All results below come from a machine-learned surrogate that estimates what the named method would give; none is a calculation or measurement. Some random noise has been added.

For the separation energy per unit area (after relaxation, impurity kept on the side that minimizes the energy) for a layer of Nb(110) on a substrate of Ti2N(111) with S at 13.2 atoms per nm² sandwiched between them (remark: not checked against measurements), the ML-predicted r2SCAN meta-GGA value is 2.1 J/m2.
In ML-predicted HSE06 hybrid DFT, the pair binding energy (neutral pair from neutral constituents, isolated defects minus complex) associated with a complex of sulfur at the phosphorus position and cobalt at the gallium position in zinc blende gallium phosphide is 0.6 eV.
At the ML-predicted HSE06 hybrid DFT level, the pair binding energy (positive means attraction) for neutral defects for the H-Pt pair (H(i)–Pt(i)) in zinc-blende Si0.5Ge0.5 (ordered arrangement of the alloy atoms) is 1.7 eV.
For an O vacancy paired with an interstitial Ru atom in cubic Y2O3, ML-predicted HSE06 hybrid DFT gives the pair binding energy (neutral pair from neutral constituents, positive = bound) as 3.0 eV.
Method: ML-predicted HSE06 hybrid DFT; property: pairing energy (neutral pair from neutral constituents, positive if bound); structure: Ag replacing Zr complexed with a vanadium interstitial defect in baddeleyite (ZrO2); value: about 6.5 eV.
The ML-predicted HSE06 hybrid DFT result for the defect-pair binding energy of an extra Cr atom on the monolayer directly beside an extra Au atom on the monolayer in single-layer WSe2 (remark: all defects neutral) is 1.9 eV.
The complex binding energy (neutral pair from neutral constituents, positive means attraction) that ML-predicted HSE06 hybrid DFT assigns to Br on O's site next to Ta on Sn's site in rutile SnO2 (P42/mnm) is 0.3 eV.
[ML-predicted HSE06 hybrid DFT] The binding energy Eb (neutral defects, isolated defects minus complex) for P on Si's site next to P on Si's site in zinc-blende SiGe (F-43m, an ordered alloy) is 0.4 eV.
For a system consisting of Al on Si's site next to F on Si's site in diamond cubic Si (Fd-3m), the ML-predicted HSE06 hybrid DFT binding energy (positive = bound) for neutral pair from neutral constituents is 2.38 eV.
